a-Ga$_{0.8}$Ta$_{0.2}$O$_{1.7}$ in contact with MoS$_{2}$ monolayer by ML-r2SCAN with hybrid band edges (remark: a learned potential made the glass; this method failed a lab check) → conduction-band offset ΔE$_{c}$ (Ga$_{0.8}$Ta$_{0.2}$O$_{1.7}$ minus MoS$_{2}$) 0.77 eV